# Properties predicted by machine learning for real and hypothetical materials

Task: estimate the ML-r2SCAN meta-GGA result for Ca4CdO5 (space group C2/m).
Answer: estimated band gap 3.6 eV

Task: estimate the ML-r2SCAN meta-GGA result for a (101)-oriented Ca$_{6}$CuNiAg$_{2}$ surface (space group P4$_{2}$/mmc).
Answer: specific surface energy 0.6 J m⁻²

Task: estimate the ML-HSE06 hybrid DFT result for K2NaBiF6 (space group P2_1/c).
Answer: estimated band gap 6.4 eV

Task: estimate the ML-r²SCAN+rVV10 result for a (110)-oriented CaBiF$_{5}$ surface (space group Cmcm).
Answer: ionisation energy 7.8 eV

Q: What does ML-r2SCAN meta-GGA give for GaAgNb$_{2}$O$_{7}$ (space group I$\bar{4}$m2)?
A: The optical dielectric constant is 5.1.

Task: estimate the ML-r²SCAN+rVV10 with HSE06 band edges result for a Pm$\bar{3}$m FeCo(110) contact on I4$_{1}$/a ZrGeO$_{4}$(001), coincidence cell 2 (remark: this method failed a lab check).
Answer: n-type Schottky barrier 1.6 eV

Q: What does ML-r2SCAN meta-GGA give for PdGaAs (space group P2$_{1}$/c)?
A: The estimated band gap is 0.0 eV.

Q: What does ML-r2SCAN meta-GGA give for BaAlH4I (space group C2/m)?
A: The ε$_{∞}$ (r2SCAN) is 3.6.

Q: What does ML-r2SCAN meta-GGA give for Pb3Ru on amorphous ZrO2 (remark: a learned potential made the glass; this method failed a lab check)?
A: The gate electrode EWF is 4.2 eV.

Q: What does ML-r2SCAN meta-GGA give for TeCoFe2 (space group Amm2)?
A: The resistivity ρ at 300 K is 53 μΩ·cm.

Q: What does ML-r2SCAN meta-GGA give for BaThN2 (space group I41/amd)?
A: The shear modulus of elasticity is 52 GPa.

Q: What does ML-r²SCAN+rVV10 give for melt-quenched amorphous YGaAlO$_{x}$ (Y:Ga:Al = 46:44:10) (remark: a learned potential made the glass)?
A: The mass density is 5.0 g/cc.

Task: estimate the ML-r2SCAN meta-GGA result for Ca in the Co matrix (T = 700 K).
Answer: grain boundary segregation free energy -1.5 eV

Task: estimate the ML-r2SCAN meta-GGA result for NiPt on amorphous ZrO2 (remark: a learned potential made the glass; this method failed a lab check).
Answer: gate electrode EWF 4.8 eV

Task: estimate the ML-r2SCAN meta-GGA result for amorphous Ta58Sr22La11Al9 oxide (remark: a learned potential made the glass).
Answer: static dielectric constant ε$_{0}$ 16

Q: What does ML-r2SCAN meta-GGA give for HfBi$_{2}$SbCl$_{15}$ (space group P2$_{1}$)?
A: The ε$_{∞}$ (r2SCAN) is 3.6.

Task: estimate the ML-r2SCAN meta-GGA result for Zr3Tl6Cu3Ir3Rh2 (space group Pnma).
Answer: resistivity ρ at 300 K 72 μΩ·cm

Task: estimate the ML-r2SCAN meta-GGA result for Mg5Sc6Cu5 (space group P-3).
Answer: Drude plasma energy ħΩ_p 2.4 eV

Task: estimate the ML-r2SCAN meta-GGA result for a (110)-oriented Ca$_{2}$Au$_{2}$O$_{7}$ surface (space group Fd$\bar{3}$m).
Answer: ionisation energy 5.4 eV

Q: What does ML-HSE06 hybrid DFT give for a (011)-oriented C$_{4}$H$_{20}$MnN$_{4}$Te$_{2}$ surface (space group C2/c) (from the bulk band edges)?
A: The ionisation energy is 4.4 eV.

Task: estimate the ML-r²SCAN+rVV10 result for ML PtTe$_{2}$/Pt(111).
Answer: unrelaxed work of separation W$_{sep}$ 1.8 J m⁻²

Q: What does ML-r2SCAN meta-GGA give for AlWO$_{4}$ (space group Cmmm)?
A: The formation enthalpy is -2.7 eV per atom.

Q: What does ML-r2SCAN meta-GGA give for Dy$_{8}$MoTi$_{7}$O$_{28}$ (space group P1)?
A: The shear modulus of elasticity is 80 GPa.

Task: estimate the ML-DD-r²SCANH with spin-orbit coupling result for CaGeB2O6 (space group C2/c).
Answer: estimated band gap 7.9 eV

Q: What does ML-r2SCAN meta-GGA give for largely disordered BaTa on amorphous HfSiO4 with 2 O/nm² between them (remark: a learned potential made the glass)?
A: The unrelaxed work of separation is 2.6 J m⁻².

Q: What does ML-r²SCAN+rVV10 give for amorphous As17Ge52Te31 (remark: a learned potential made the glass)?
A: The Young's modulus is 38 GPa.

Task: estimate the ML-r2SCAN meta-GGA result for Sr$_{2}$Nb$_{2}$Ni$_{5}$Ir$_{2}$Au (space group R3m).
Answer: formation enthalpy -0.3 eV per atom

Task: estimate the ML-r2SCAN meta-GGA result for C$_{4}$H$_{12}$N$_{6}$O$_{4}$S$_{2}$ (space group C2/c).
Answer: ε$_{∞}$ (r2SCAN) 2.9

Q: What does ML-r²SCAN+rVV10 give for melt-quenched amorphous silicon bismuth hafnium oxynitride (Si$_{0.52}$Bi$_{0.31}$Hf$_{0.17}$O$_{1.607}$N$_{0.159}$) (remark: a learned potential made the glass)?
A: The formation energy is -2.5 eV per atom.

Task: estimate the ML-r²SCAN+U result for Sr$_{2}$YV$_{2}$CoO$_{7}$ (space group Ima2).
Answer: effective mass of a hole (m*$_{h}$) 2.6 m_0

Q: What does ML-r2SCAN meta-GGA give for DyYCr$_{4}$Ag$_{2}$O$_{16}$ (space group P$\bar{1}$) (remark: without LO-TO splitting)?
A: The highest optical phonon frequency at Γ is 975 cm⁻¹.

Q: What does ML-r2SCAN meta-GGA give for a (101)-oriented NiPdPt$_{2}$ surface (space group P4/mmm)?
A: The E$_{vac}$ − E$_{F}$ is 4.9 eV.